Approximate values: calculated results with some random noise added.

With exchange and correlation described by approximate HSE06, the migration barrier in all three dimensions for diffusion of interstitial Sn in MgO (charge state +2) is about 1.64 eV.
For the largely disordered AlCd–HfO₂ interface (remark: a learned potential made the glass), the approximate r²SCAN unrelaxed work of separation is about 1.8 J m-2.
Here the relative energy of the most stable configuration found at 4.7 Å separation (q = +1, closest pair set to zero) for a nearest-neighbor Te_As–B_Ga pair in GaAs is given by approximate r²SCAN as 0.11 eV.
The approximate r²SCAN solute–vacancy binding energy E_b (E_b > 0 for attraction) for diffusion of Nb-site Cu via Nb vacancies in Nb is about 0.37 eV.
In approximate r²SCAN+rVV10, the interfacial work of separation associated with a film of Re(0001) on PtSi(111) is about 4.13 J m-2.
